# ML estimates

ML-DFT (r2SCAN) gives Ba7MgMn8F48 (space group P1, No. 1) a largest atomic moment of 2.47 μB.